# ML estimates for real and hypothetical materials (not first-principles results)

When CdSTe (Te fraction 0.0625)/HgMgSe (Hg fraction 0.0625) on a (001) In$_{0.8125}$Al$_{0.1875}$As substrate is calculated with ML-HSE06 with spin–orbit coupling (remark: this method failed a lab check), the hole barrier from the first layer into the second is 0.37 eV.

We ran ML-r2SCAN on a crystalline HfIrC$_2$/a-HfO$_2$ gate stack, with 4.5 O/nm² at the interface (remark: a learned potential made the glass) and found that its unrelaxed work of separation is 3.45 J/m².

We ran ML-r2SCAN on dilute-limit Ni incorporation in Sb (space group I4$_1$/amd, tetragonal) and found that its heat of solution from its element is 0.41 eV.

We ran ML-r2SCAN on the (0001) surface of hexagonal Laves phase CaMg$_2$ and found that its surface energy is 0.75 J/m2.